Learned estimates of DFT results for possibly hypothetical materials:

ML-r2SCAN and r2SCAN+rVV10 gives CsSrInS3 in Cmcm a low-frequency dielectric constant of 9.3.
ML-r2SCAN and r2SCAN+rVV10 predicts that NaNpTeSe in R3m, #160 has a low-frequency dielectric constant of 14.3.
ML-r2SCAN+U and HSE06 predicts that Fe4Ta2O9 in C2 has a low-frequency dielectric constant of 17.0.
ML-r²SCAN predicts that Li2Al2CoN3 in Cm has a low-frequency dielectric constant of 14.3.
ML-r2SCAN, with HSE06's ε∞ gives Eu2YTaO6 in P21/c, #14 a low-frequency dielectric constant of 24.4.
ML-r2SCAN+U and HSE06 gives BaMnIn3Fe2O10 in P-1, #2 a low-frequency dielectric constant of 17.1.
ML-r2SCAN and r2SCAN+rVV10 predicts that TiRuS3 in Pm has a low-frequency dielectric constant of 28.1.
ML-HSEsol gives KAgNb4Ga2Se20 in P1, #1 a low-frequency dielectric constant of 10.7.
ML-r²SCAN gives NaInW2Se8 in R3m, #160 a low-frequency dielectric constant of 11.6.
ML-PBEsol+U predicts that Na5La5O13 in P-1 has a low-frequency dielectric constant of 17.3.
ML-HSEsol predicts that MgZn4S5 in P3m1, #156 has a low-frequency dielectric constant of 7.7.
ML-r²SCAN gives CaLaZnCO3F5 in P-1, #2 a low-frequency dielectric constant of 10.1.
ML-r2SCAN+U, with HSE06's ε∞ gives Fe3RhO6 in P4/mmm a low-frequency dielectric constant of 16.2.
ML-r2SCAN and r2SCAN+rVV10 gives LiCaYMg3N4 in P1, #1 a low-frequency dielectric constant of 17.6.
ML-r2SCAN and r2SCAN+rVV10 predicts that Sr2AlGeP in P21/m, #11 has a low-frequency dielectric constant of 19.9.
ML-PBEsol+U gives CuPdPt2O7 in Cmmm a low-frequency dielectric constant of 15.2.